Surrogate-model predictions for materials that may not exist (not calculations):

Q: What does ML-r2SCAN give for K7Rb7InAs10Pd10 in P-3m1?
A: The colour CIELAB (L*) is 61.

Q: What does ML-r2SCAN+rVV10 give for N12H21ClO3Ti2 in P-1, triclinic?
A: The distance to the next valence band is 0.04 eV.

Q: What does ML-r2SCAN give for GaPtZn4 in F-43m?
A: The reflectance (450 nm) is 63 %.

Task: estimate the ML-r2SCAN result for OW4Ge2Si8 in R-3m, rhombohedral.
Answer: states at Fermi level with spin-orbit coupling 0.15 per eV per atom

Q: What does ML-r2SCAN give for Rh7Y3Ge4 in C2/m, monoclinic?
A: The Young's modulus is 184 GPa.

Task: estimate the ML-r2SCAN result for ordered Hf0.8Zr0.2C in P4/mmm, tetragonal.
Answer: vibrational free energy (200 K) 57 meV/atom

Q: What does ML-r2SCAN give for a (11-2)-oriented surface of MgSiP2O8 in C2/m, monoclinic (from the bulk band edges)?
A: The electron affinity is 2.5 eV.

Q: What does ML-r2SCAN give for RhBi10Zn12Mn in C2/m, monoclinic?
A: The plasmonic quality −ε1/ε2 at 633 nm is 0.1.

Q: What does ML-r2SCAN+rVV10 and r2SCAN give for AgMg2GaPo4 in I-42m?
A: The highest polar longitudinal frequency is 256 cm-1.

Task: estimate the ML-r2SCAN+rVV10 result for HgTlSbS3 in P2_1/m, monoclinic.
Answer: distance to the next conduction band 0.3 eV

Q: What does ML-r2SCAN+rVV10 shifted to the HSE06 gap give for B12H25NO13 in P1, triclinic?
A: The onset of direct absorption at 10 per μm is 8.2 eV.

Q: What does ML-r2SCAN give for Hg3PdNi4Mg2 in P-1, triclinic?
A: The mean interband ε2 from 800 to 2500 nm is 35.